Surrogate-model predictions

When Y on Zn's site next to Zr on Zn's site in InGaZnO4 in P2/m (an ordered alloy) is calculated with ML-estimated DFT-HSE06, the pair binding energy (energy released on pairing) for (Y_{Zn}-Zr_{Zn})••• formed from Y_{Zn}• + Zr_{Zn}•• is -0.45 eV.

We ran ML-estimated DFT-HSE06 on F_{Si}–S_{Si} in 3C-SiC in F4̄3m and found that its pair binding energy (energy released on pairing) for (F_{Si}-S_{Si})•• formed from F_{Si}• + S_{Si}• is 1.28 eV.

When v_{Al}–Cᵢ in AlN is calculated with ML-DFT-HSE06, the pair binding energy (energy released on pairing) for (v_{Al}-Cᵢ)• formed from v_{Al}× + Cᵢ• is 5.99 eV.

When C_{Si}–Re_{Si} in HfSiO₄ in I4₁/amd is calculated with estimated DFT-HSE06, the pair binding energy (energy released on pairing) for (C_{Si}-Re_{Si})× formed from C_{Si}× + Re_{Si}× is 0.42 eV.

When Cl_{O}–Mo_{Ga} in monoclinic Ga₂O₃ is calculated with ML-predicted DFT-HSE06, the pair binding energy (energy released on pairing) for (Cl_{O}-Mo_{Ga})• formed from Cl_{O}• + Mo_{Ga}× is 0.02 eV.

When F on O's site next to Li on Hf's site in monoclinic HfO2 in P21/c is calculated with ML-estimated DFT-HSE06, the pair binding energy (energy released on pairing) for neutral defects is 5.34 eV.

When Feᵢ–Liᵢ in GaAs is calculated with ML-DFT-HSE06, the pair binding energy (energy released on pairing) for neutral defects is 0.14 eV.

When C_{N}–Cd_{B} in hexagonal BN is calculated with ML-DFT-HSE06, the pair binding energy (energy released on pairing) for neutral defects is 1.28 eV.